Estimates for ideal, clean interfaces

## PaN (111) deposited on LaSb (100)
ML-estimated r2SCAN+rVV10 results
work of separation: 1.75 J/m2